Machine-learning estimates, not calculations

estimated r2SCAN+rVV10 gives cubic ScPd₃ (100) on an orthorhombic Ir₂Si (001) substrate a work of separation (WoS) of 3.92 J m⁻². estimated r2SCAN+rVV10 predicts that tetragonal NbAs (103) on a cubic SnTe (111) substrate (remark: this method failed a lab check: work of separation) has a work of separation (WoS) of 0.82 J m⁻². estimated r2SCAN+rVV10 predicts that Fm-3m ThGe(100) on Pnma SrCaSn(001) (remark: this method failed a lab check: work of separation) has a work of separation (WoS) of 1.1 J m⁻². estimated r2SCAN+rVV10 predicts that β-Co (111) on a CaCu5-type YCo₅ (101̄0) substrate has a work of separation (WoS) of 3.91 J m⁻². estimated r2SCAN+rVV10 gives FeB-type TiB (101) on a hexagonal AlN (101̄0) substrate (remark: this method failed a lab check: work of separation) a work of separation (WoS) of 3.16 J m⁻². estimated r2SCAN+rVV10 gives P63/mmc Ho(10-11) on Cmcm NaAlF4(010) (remark: this method failed a lab check: work of separation) a work of separation (WoS) of 0.52 J m⁻². estimated r2SCAN+rVV10 predicts that orthorhombic FeP₂ (010) on an orthorhombic PbBr₂ (001) substrate has a work of separation (WoS) of 0.33 J m⁻². estimated r2SCAN+rVV10 predicts that loellingite FeAs₂ (101) on a cubic PbS (100) substrate has a work of separation (WoS) of 1.01 J m⁻². estimated r2SCAN+rVV10 gives Mg(0001) on TiSi2(111) (C49 structure) (remark: this method has passed no lab check, and failed one on pairs that react) an interfacial cleavage energy of 1.64 J m⁻². estimated r2SCAN+rVV10 gives orthorhombic HfSi (210) on a wurtzite-derived Zn₂PN₃ (100) substrate (remark: this method failed a lab check: work of separation) a work of separation (WoS) of 2 J m⁻². estimated r2SCAN+rVV10 predicts that P42/mnm CrO2(100) on Pnma Ni3B(010) has a work of separation (WoS) of 2.51 J m⁻². estimated r2SCAN+rVV10 predicts that Pt(001) on Ta3N5(011) (pseudobrookite structure) (remark: this method failed its lab check) has an interfacial cleavage energy of 2.33 J m⁻². estimated r2SCAN+rVV10 predicts that tetragonal ZrH₂ (101) on a trigonal CaZn₂As₂ (0001) substrate (remark: this method failed a lab check: work of separation) has a work of separation (WoS) of 1.28 J m⁻². estimated r2SCAN+rVV10 predicts that P63/mmc Zr2N2S(0001) on P21/m V2O5(001) has a work of separation (WoS) of 0.79 J m⁻². estimated r2SCAN+rVV10 gives P63/mmc PdTe(0001) on Im-3m Mo(110) a work of separation (WoS) of 3.27 J m⁻². estimated r2SCAN+rVV10 gives hexagonal ZrB₂ (112̄0) on a ferroelectric orthorhombic HfO₂ (100) substrate (remark: this method failed a lab check: work of separation) a work of separation (WoS) of 2.32 J m⁻².